A machine-learned model estimated all of the following values to approximate the stated functional; they are not calculations or measurements. Some random noise has been added.

Using surrogate r2SCAN, we find that the interface segregation energy (referenced to the dopant inside the semiconductor, negative if the best interface site attracts it) for Be at a site normally held by Si at the interface that SiGe(110) forms with Mg (hcp) (remark: an idealized interface) is -1.0 eV.
Note that the surrogate r2SCAN bulk-to-interface segregation energy for the Ag_i defect at the Si(111) face beneath a layer of Cr3Ga (remark: an idealized interface) is -1.3 eV.
For a single B interstitial at the junction of Zr5Si3 and Si(111) (remark: an idealized interface), we find the surrogate r2SCAN bulk-to-interface segregation energy to be -5.4 eV.
The surrogate r2SCAN data give the segregation energy per atom (most stable interface position minus a position inside the semiconductor) for an interface between Nb and Si(110) containing an interstitial vanadium atom (remark: an idealized interface) as -2.45 eV.
For an interstitial Ti atom at the amorphous Hf0.6Mg0.4O1.6/Si(001) interface (remark: an idealized interface; a learned potential made the glass), the interface segregation energy expected from surrogate r2SCAN is about -1.07 eV.
Surrogate r2SCAN puts the bulk-to-interface transfer energy (dopant energy at the best interface site minus that in the semiconductor) for vanadium at an interstitial site located at the Si(001)/Ni2Ga3 boundary (remark: an idealized interface) at -1.9 eV.
For the Fe3Si/Si(111) heterointerface hosting B on the Si sublattice (remark: an idealized interface), the best-site segregation energy (interface minus semiconductor interior) at the surrogate r2SCAN level of theory is -0.6 eV.
Our surrogate r2SCAN estimate of the best-site segregation energy (interface minus semiconductor interior) for a single N atom replacing Ge at the interface between CuZn and Ge(001) (remark: an idealized interface) is -1.0 eV.
Surrogate r2SCAN predicts the bulk-to-interface transfer energy (dopant energy at the best interface site minus that in the semiconductor) for the Mg-on-Si substitution at the interface of Au on Si(110) (remark: an idealized interface) to be -3.46 eV.
For the bulk-to-interface segregation energy for an interstitial Na atom at the SiGe(001) face beneath a layer of amorphous Ti0.8Si0.2O2 (remark: an idealized interface; a learned potential made the glass), the surrogate r2SCAN value is -3.93 eV.
Evaluating the segregation energy per dopant atom for Te at a site normally held by Si at the interface between YGa6 (relaxed from COD 1523759) and Si(001) (remark: an idealized interface) with surrogate r2SCAN gives about -1.6 eV.
According to surrogate r2SCAN, the dopant segregation energy for vanadium at an interstitial site at the interface of Si(111) with an overlayer of PtSn (remark: an idealized interface) equals -1.1 eV.
For reference, the surrogate r2SCAN best-site segregation energy for one Sc atom in an interstitial position in the interfacial region of Nb3Au2 (relaxed from COD 1510447)/Ge(001) (remark: an idealized interface) is about -2.2 eV.
Note on the Hf_i defect at the plane of contact between Ti (hcp) and SiGe(001) (remark: an idealized interface): minimum segregation energy (interface minus semiconductor interior, at the most favourable site) with surrogate r2SCAN is -3.7 eV.
